A fitted model's guesses for materials that may not exist.

formula	symmetry	method	specific surface energy [J/m2]
Mn4Ti4Si7 (001) surface	No. 139	ML-r2SCAN+rVV10	2.29